SmTiN2 (R-3m)
functional: ML-DFT-r2SCAN
ΔE_f: -1.7 eV/atom

O13Pb4SbSn2Ta (Cm)
functional: ML-DFT-r2SCAN
electron band mass: 0.4 m₀

F2Na5O4Sb (Amm2)
functional: ML-DFT-r2SCAN
valence-band hole effective mass: 6 m₀

Na2TiF4 (I4/mmm)
functional: ML-r²SCAN+U
electron band mass: 0.6 m₀

Ac2Zn4In4O13 (C2/c)
functional: ML-DFT-r2SCAN
bulk modulus B_0: 142 GPa

PdSb3(10-11) slab (R-3m)
functional: ML-r²SCAN+rVV10
E_surf: 0.6 J/m²

YLuO3/SrSnO3 interface (substrate: SrTiO3(001))
functional: an ML model of a dielectric-dependent hybrid + SOC
remark: this method failed a lab check
conduction band offset (SrSnO3 relative to YLuO3): -3.0 eV

LiNb2S4 (P-3m1)
functional: ML-DFT-r2SCAN
Drude plasma frequency calculated with r2SCAN: 2.6 eV